β-Al$_x$In$_{1-x}$GaO$_3$ (x = 0.75)/β-(Al$_x$Ga$_{1-x}$)$_2$O$_3$ (x = 0.625) interface, strained to β-Al$_{1.25}$In$_{0.5}$Ga$_{0.25}$O$_3$ (001) / an ML model of a dielectric-dependent hybrid+SOC (remark: this method failed a lab check) / conduction band step from β-Al$_{0.75}$In$_{0.25}$GaO$_3$ to β-Al$_{1.25}$Ga$_{0.75}$O$_3$: 0.6 eV
K0.5Na0.5TaO3/PbTiO3 on SrTiO3(001) / an ML model of a dielectric-dependent hybrid+SOC (remark: this method failed a lab check) / conduction band step from K$_{0.5}$Na$_{0.5}$TaO$_3$ to PbTiO$_3$: -0.3 eV
K$_x$Na$_{1-x}$NbO$_3$ (x = 0.5)/NaTa$_x$Nb$_{1-x}$O$_3$ (x = 0.75) interface, strained to SrSn$_{0.25}$Ti$_{0.75}$O$_3$ (001) / an ML model of a dielectric-dependent hybrid+SOC (remark: this method failed a lab check) / conduction band step from K$_{0.5}$Na$_{0.5}$NbO$_3$ to NaTa$_{0.75}$Nb$_{0.25}$O$_3$: 0.7 eV
BaZrO3/Ba0.5Pb0.5Zr0.5Sn0.5O3 on SrZr0.75Sn0.25O3(001) / an ML model of a dielectric-dependent hybrid+SOC (remark: this method failed a lab check) / conduction band step from BaZrO$_3$ to Ba$_{0.5}$Pb$_{0.5}$Zr$_{0.5}$Sn$_{0.5}$O$_3$: -0.1 eV
SrSnO3/NaSbO3 on KNb0.5Sb0.5O3(001) / an ML model of a dielectric-dependent hybrid+SOC (remark: this method failed a lab check) / conduction band step from SrSnO$_3$ to NaSbO$_3$: -1.6 eV
SrHfO$_3$/CaTiO$_3$ interface, strained to BiInO$_3$ (001) / an ML model of a dielectric-dependent hybrid+SOC (remark: this method failed a lab check) / conduction band step from SrHfO$_3$ to CaTiO$_3$: -2.3 eV
β-Al0.75In0.5Ga0.75O3/β-Al0.75Ga1.25O3 on β-In0.5Ga1.5O3(−201) / an ML model of a dielectric-dependent hybrid+SOC (remark: this method failed a lab check) / conduction band step from β-Al$_{0.75}$In$_{0.5}$Ga$_{0.75}$O$_3$ to β-Al$_{0.75}$Ga$_{1.25}$O$_3$: 0.1 eV
β-Al$_{0.5}$In$_{0.25}$Ga$_{1.25}$O$_3$/β-(Al$_x$Ga$_{1-x}$)$_2$O$_3$ (x = 0.75) interface, strained to β-Ga$_2$O$_3$ (010) / an ML model of a dielectric-dependent hybrid+SOC (remark: this method failed a lab check) / conduction band step from β-Al$_{0.5}$In$_{0.25}$Ga$_{1.25}$O$_3$ to β-Al$_{1.5}$Ga$_{0.5}$O$_3$: 1.2 eV
β-Al$_{0.75}$In$_{0.5}$Ga$_{0.75}$O$_3$/β-Ga$_2$O$_3$ interface, strained to β-Al$_{0.25}$In$_{0.5}$Ga$_{1.25}$O$_3$ ($\bar{2}$01) / an ML model of a dielectric-dependent hybrid+SOC (remark: this method failed a lab check) / conduction band step from β-Al$_{0.75}$In$_{0.5}$Ga$_{0.75}$O$_3$ to β-Ga$_2$O$_3$: -0.4 eV
SrSn$_x$Ti$_{1-x}$O$_3$ (x = 0.25)/AgTaO$_3$ interface, strained to SrTiO$_3$ (001) / an ML model of a dielectric-dependent hybrid+SOC (remark: this method failed a lab check) / conduction band step from SrSn$_{0.25}$Ti$_{0.75}$O$_3$ to AgTaO$_3$: 0.1 eV
β-Ga$_2$O$_3$/β-Al$_{0.75}$In$_{0.5}$Ga$_{0.75}$O$_3$ interface, strained to β-Al$_{1.5}$Ga$_{0.5}$O$_3$ (010) / an ML model of a dielectric-dependent hybrid+SOC (remark: this method failed a lab check) / conduction band step from β-Ga$_2$O$_3$ to β-Al$_{0.75}$In$_{0.5}$Ga$_{0.75}$O$_3$: -0.2 eV
Ca0.5Pb0.5Zr0.25Hf0.75O3/PbSnO3 on BaSnO3(001) / an ML model of a dielectric-dependent hybrid+SOC (remark: this method failed a lab check) / conduction band step from Ca$_{0.5}$Pb$_{0.5}$Zr$_{0.25}$Hf$_{0.75}$O$_3$ to PbSnO$_3$: -1.9 eV